These calculated values have been blurred a little, so none is exact

Calculations on carbon substituting for oxygen in monoclinic Ga<sub>2</sub>O<sub>3</sub> with approximate HSE06 (remark: C_O(+5) may not be converged) yield an E(+4/+5) - E<sub>VBM</sub> of 0.23 eV.

With approximate HSE06, we obtain for the carbon–carbon complex (C<sub>i</sub>–C<sub>Si</sub>) in 4H-SiC (space group P6<sub>3</sub>mc) an E(+1/+2) - E<sub>VBM</sub> of 1.2 eV.

Calculations on Si on Zr's site next to Ti on Zr's site in monoclinic ZrO2 (space group P21/c) with approximate HSE06 yield an E(0/+1) - E<sub>VBM</sub> of 0.92 eV.

Calculations on the lanthanum–carbon complex (La<sub>Al</sub>–C<sub>Al</sub>) in alpha-Al<sub>2</sub>O<sub>3</sub> (space group R-3c) with approximate HSE06 (remark: C_Al–La_Al(+3) may not be converged; the host may rearrange around C_Al–La_Al(+3)) yield an E(+2/+3) - E<sub>VBM</sub> of 0.16 eV.

With approximate HSE06, we obtain for Mg on Hf's site next to N on O's site in monoclinic HfO2 (space group P21/c) an E(+1/+2) - E<sub>VBM</sub> of 1.92 eV.

With approximate HSE06, we obtain for C on S's site next to a vacancy of Mo in 2H-MoS2 (space group P63/mmc) (remark: C_S–v_Mo(-2) can rearrange into a lower defect; C_S–v_Mo can rearrange into a lower defect) an E(−2/−1) - E<sub>VBM</sub> of 1.43 eV.

With approximate HSE06, we obtain for the oxygen–silicon complex (O<sub>i</sub>–Si<sub>Ga</sub>) in InGaZnO<sub>4</sub> (space group P2/m) (ordered arrangement of the alloy atoms) an E(−1/+1) - E<sub>VBM</sub> of 2.05 eV.

Calculations on the boron–aluminum complex (B<sub>Mg</sub>–Al<sub>Mg</sub>) in MgO with approximate HSE06 (remark: Al_Mg–B_Mg(-1) has rearranged away from the named sites; Al_Mg–B_Mg can rearrange into a lower defect) yield an E(−1/+1) - E<sub>VBM</sub> of 5.43 eV.

With approximate HSE06, we obtain for the hydrogen–vacancy complex (H<sub>i</sub>–V<sub>W</sub>) in 2H-WSe<sub>2</sub> (remark: at or just beyond a band edge in HSE06) an E(−3/−2) - E<sub>VBM</sub> of 1.98 eV.

Calculations on the vacancy–zirconium complex (V<sub>O</sub>–Zr<sub>La</sub>) in A-La<sub>2</sub>O<sub>3</sub> with approximate HSE06 yield an E(+2/+3) - E<sub>VBM</sub> of 3.79 eV.

With approximate HSE06, we obtain for the hydrogen–lanthanum complex (H<sub>i</sub>–La<sub>Hf</sub>) in HfZrO<sub>4</sub> (space group Pc) (ordered arrangement of the alloy atoms) an E(−2/0) - E<sub>VBM</sub> of 3.34 eV.

With approximate HSE06, we obtain for the nitrogen–hafnium complex (N<sub>O</sub>–Hf<sub>Al</sub>) in rhombohedral LaAlO<sub>3</sub> (space group R-3c) (remark: Hf_Al–N_O(+4) has rearranged away from the named sites; Hf_Al–N_O(+4) may not be converged) an E(+2/+4) - E<sub>VBM</sub> of 1.01 eV.

With approximate HSE06, we obtain for Ti on Al's site next to Zr on Al's site in wurtzite AlN (space group P63mc) an E(−2/−1) - E<sub>VBM</sub> of 5.66 eV.

Calculations on an oxygen divacancy (V<sub>O</sub>–V<sub>O</sub>) in rutile SnO<sub>2</sub> with approximate HSE06 (remark: at or just beyond a band edge in HSE06) yield an E(+1/+2) - E<sub>VBM</sub> of 3.2 eV.

Calculations on the nitrogen–arsenic complex (N<sub>O</sub>–As<sub>Si</sub>) in quartz (SiO<sub>2</sub>) (space group P3<sub>2</sub>21) with approximate HSE06 yield an E(0/+1) - E<sub>VBM</sub> of 1.87 eV.

With approximate HSE06, we obtain for the fluorine–iron complex (F<sub>i</sub>–Fe<sub>Ga</sub>) in GaN (remark: Fe_Ga–F_i(+1) can rearrange into a lower defect; Fe_Ga–F_i can rearrange into a lower defect) an E(0/+1) - E<sub>VBM</sub> of 0.09 eV.

With approximate HSE06, we obtain for the vacancy–silicon complex (V<sub>As</sub>–Si<sub>Ga</sub>) in CuAu-I ordered InGaAs<sub>2</sub> (space group P-4m2) (ordered arrangement of the alloy atoms) an E(0/+1) - E<sub>VBM</sub> of 0.62 eV.

With approximate HSE06, we obtain for the sulfur–oxygen complex (S<sub>C</sub>–O<sub>C</sub>) in C (space group Fd-3m) (remark: O_C–S_C(-1) has rearranged away from the named sites; O_C–S_C(-2) has rearranged away from the named sites) an E(−2/−1) - E<sub>VBM</sub> of 5.27 eV.

With approximate HSE06, we obtain for the nitrogen–magnesium complex (N<sub>O</sub>–Mg<sub>In</sub>) in bixbyite In<sub>2</sub>O<sub>3</sub> (space group Ia-3) (remark: at or just beyond a band edge in HSE06) an E(−2/−1) - E<sub>VBM</sub> of 2.47 eV.

Calculations on the silicon–silicon complex (Si<sub>Ga</sub>–Si<sub>Ga</sub>) in GaP with approximate HSE06 yield an E(+1/+2) - E<sub>VBM</sub> of 1.7 eV.

Calculations on nitrogen substituting for oxygen in hafnon (HfSiO<sub>4</sub>) with approximate HSE06 (remark: N_O(+5) may not be converged; the host may rearrange around N_O(+5)) yield an E(+2/+5) - E<sub>VBM</sub> of 0.9 eV.

Calculations on the carbon–boron complex (C<sub>N</sub>–B<sub>Si</sub>) in beta-Si<sub>3</sub>N<sub>4</sub> (space group P6<sub>3</sub>/m) with approximate HSE06 yield an E(+1/+2) - E<sub>VBM</sub> of 0.41 eV.

With approximate HSE06, we obtain for the vacancy–nitrogen complex (V<sub>Sc</sub>–N<sub>O</sub>) in cubic Sc<sub>2</sub>O<sub>3</sub> an E(+1/+2) - E<sub>VBM</sub> of 2.59 eV.

Calculations on F on O's site next to interstitial H in ZrSiO4 (space group I41/amd) with approximate HSE06 yield an E(0/+2) - E<sub>VBM</sub> of 4.19 eV.

With approximate HSE06, we obtain for the zinc–sodium complex (Zn<sub>Cu</sub>–Na<sub>Cu</sub>) in cuprite (Cu<sub>2</sub>O) an E(−1/0) - E<sub>VBM</sub> of 1.77 eV.

With approximate HSE06, we obtain for a beryllium monovacancy in bromellite (BeO) an E(−1/0) - E<sub>VBM</sub> of 1.89 eV.

Calculations on the antimony–arsenic complex (Sb<sub>Ge</sub>–As<sub>Ge</sub>) in rutile GeO<sub>2</sub> with approximate HSE06 yield an E(0/+2) - E<sub>VBM</sub> of 2.66 eV.

Calculations on the germanium–gold complex (Ge<sub>Si</sub>–Au<sub>Si</sub>) in Si with approximate HSE06 (remark: at or just beyond a band edge in HSE06) yield an E(+1/+2) - E<sub>VBM</sub> of -0.69 eV.